Estimates, from a fitted model

Right, the ML-estimated energy gap of Cs2Hg3Sn2Se8 is 1.64 eV.
Right, the ML-estimated formation enthalpy of Fe0.11V1.89O3 (R-3c) is -2.42 eV/atom.
Right, the ML-estimated melting temperature of Eu2MgPt3 (P4_332, #212) is 1883 K.
Right, the ML-estimated zero-frequency dielectric constant of KCaPO4 (Cmcm, #63) is 8.1.
Right, the ML-estimated formation enthalpy of Rb4PbI6 is -1.30 eV/atom.
Right, the ML-estimated high-frequency dielectric constant of In2CoO4 is 3.7.
Right, the ML-estimated lattice part of the thermal conductivity of Sn2F is 3.5 W/m·K.
Right, the ML-estimated Young's modulus of Ta0.4Fe0.6 is 240 GPa.
Right, the ML-estimated energy gap of germanous chloride is 3.39 eV.
Right, the ML-estimated Debye temperature of Bi2NiPt (space group P6_3/mmc, #194) is 158 kelvin.
Right, the ML-estimated C_12 of Dy2Zr2O7 is 115 GPa.
Right, the ML-estimated energy gap of RbLi3In4Te8 is 1.58 eV.
Right, the ML-estimated energy gap of MnTi(AsO4)2 is 2.34 eV.
Right, the ML-estimated energy gap of K2ZnSn2Se5.3Te0.7 (P4/ncc, #130) is 1.69 eV.
Right, the ML-estimated energy gap of NaGdV4O12 (C2/c, #15) is 2.93 eV.
Right, the ML-estimated energy gap of NaGaPbS4 is 2.41 eV.